According to ML-r²SCAN shifted to the HSE06 gap, LiZn<sub>2</sub>AlS<sub>4</sub> [I-42m] has an estimated onset above band gap of 0.054 eV. According to ML-DFT-r2SCAN, the (101) surface of CsFr2GeF5 [P4/mbm] (from the bulk band edges) has an electron affinity of 0.70 eV. At the ML-r²SCAN shifted to the HSE06 gap level, Rb<sub>2</sub>BiMoO<sub>4</sub>(AsO<sub>4</sub>) [Ibca] shows an onset of direct absorption at 1 per μm of 4.84 eV. At the ML-DFT-r2SCAN level, Ti<sub>4</sub>AlGeN<sub>2</sub> [P2<sub>1</sub>/m] shows a width of hyperbolic range of 0.000 eV. According to ML-r²SCAN+rVV10, OScRh [R-3m] has an interband ε2 (2 eV) of 13.3. At the ML-DFT-r2SCAN level, PuZrAg<sub>2</sub>BiWO<sub>12</sub> [C2/c] shows a magnon bandwidth of 13.5 meV. At the ML-r²SCAN+SOC level, Sr<sub>8</sub>SiAg<sub>2</sub>O<sub>13</sub> [Pmn2<sub>1</sub>] shows a r2SCAN gap with the coupling of 1.31 eV. According to ML-DFT-r2SCAN, Mg<sub>2</sub>Ti<sub>5</sub>ReN<sub>8</sub> [P-4m2] has a lowest plasmon of 11.0 eV.